# Surrogate-model predictions for real and hypothetical materials (not simulated directly)

ML-r2SCAN+rVV10 run on P-1 In4Sn3O12(001) on F-43m ZnSe(111)B, fit 2 finished: interface dipole = 0.0 eV
ML-r2SCAN+rVV10 run on Fm-3m Fe3Si(111) on Ia-3 Y2O3(110), fit 2 finished: interface dipole = 2.1 eV
ML-r2SCAN+rVV10 run on Fm-3m NaF(100) on Pnma LaYO3(001) finished: interface dipole = -1.4 eV
ML-r2SCAN+rVV10 run on hexagonal Al5C3N(0001)/tetragonal Na2HgO2(001) stack, fit 2 finished: interface dipole = 2.0 eV
ML-r2SCAN+rVV10 run on Pm-3m BaMoO3(100) on Fm-3m SrTe(100) finished: interface dipole = -0.4 eV
ML-r2SCAN+rVV10 run on P63/mmc Zr2N2S(0001) on Pnma SrY2O4(100) finished: interface dipole = 2.3 eV
ML-r2SCAN+rVV10 run on cubic RbI(100)/orthorhombic Si2N2O(100) stack finished: interface dipole = -4.0 eV
ML-r2SCAN+rVV10 run on Pna21 BeSiN2(010) on I-42m Cu2CdGeTe4(001) finished: interface dipole = 0.5 eV
ML-r2SCAN+rVV10 run on fcc Au(111)/stannite Ag2ZnSnS4(001) stack finished: interface dipole = 0.5 eV
ML-r2SCAN+rVV10 run on hexagonal Mg(10-10)/cubic PbS(100) stack finished: interface dipole = 0.1 eV
ML-r2SCAN+rVV10 run on rock-salt NaH(100)/orthorhombic LaAsTe(001) stack finished: interface dipole = -1.5 eV
ML-r2SCAN+rVV10 run on 1T'-MoTe2(001)/monoclinic YTaO4(001) stack finished: interface dipole = -0.3 eV